Surrogate-model predictions

ML-r2SCAN+rVV10 predicts that a rutile IrO₂ (100)/cubic LiCl (100) junction (remark: this method failed a lab check: work of separation) has a work of separation per unit area of 0.89 J m⁻². ML-r2SCAN+rVV10 predicts that a stannite Cu₂CdSnTe₄ (103)/cubic NaCl (100) junction has a work of separation per unit area of 0.17 J m⁻². ML-r2SCAN+rVV10 gives a cubic HoTe (100)/cubic ScN (100) junction (remark: this method failed a lab check: work of separation) a work of separation per unit area of 0.96 J m⁻². ML-r2SCAN+rVV10 gives a WC-type MoP (10-11)/tetragonal TiAlN₂ (001) [rock salt (100)] junction a work of separation per unit area of 2.95 J m⁻².